Eu2InCo4AgSb2H3 (P-3m1)
functional: ML-r2SCAN
magnetic moment: 0.717 μB per atom

Mg2Zr9ZnSbN2 (Pmmm)
functional: ML-r2SCAN
magnetic moment: 0.001 μB per atom

YSiS3 (R-3)
functional: ML-r2SCAN
magnetic moment: 0.000 μB per atom

(NO)(BrF4) (I4cm)
functional: ML-r2SCAN+rVV10
magnetic moment: 0.000 μB per atom

Mn4Pt3Pd (R32)
functional: ML-r2SCAN
magnetic moment: 0.000 μB per atom

Ti3W4N9 (P-31m)
functional: ML-r2SCAN
magnetic moment: 0.000 μB per atom

Sr2GaBi12Au6 (Cmmm)
functional: ML-r2SCAN+rVV10
magnetic moment: 0.000 μB per atom

Pm2Gd (I4/mmm)
functional: ML-r2SCAN
remark: 4f moments left out
magnetic moment: 0.001 μB per atom